Formula; Space group; Method; High-frequency relative permittivity
Al15In4BAs20; P1; ML-HSE06 hybrid DFT; 8.9
SrCr2O4 (strontium chromium oxide); Pnma; ML-HSE06 hybrid DFT; 4.58